Predictions of a model fitted to DFT for materials that may not exist (not first-principles results)

With ML-HSE06+SOC, we obtain for the In₀.₃₁₂₅Al₀.₆₈₇₅As₀.₁₈₇₅P₀.₈₁₂₅/In₀.₁₈₇₅Ga₀.₈₁₂₅As₀.₃₁₂₅P₀.₃₇₅Sb₀.₃₁₂₅ heterojunction on a (001) MgS substrate a predicted E_g(In₀.₁₈₇₅Ga₀.₈₁₂₅As₀.₃₁₂₅P₀.₃₇₅Sb₀.₃₁₂₅) of 1.02 eV.
With ML-HSE06+SOC, we obtain for the HgₓMg₁₋ₓSe (x = 0.3125)/Zn₀.₁₂₅Cd₀.₈₇₅S₀.₆₂₅Se₀.₃₇₅ heterojunction on a (110) InP substrate a predicted E_g(Zn₀.₁₂₅Cd₀.₈₇₅S₀.₆₂₅Se₀.₃₇₅) of 1.85 eV.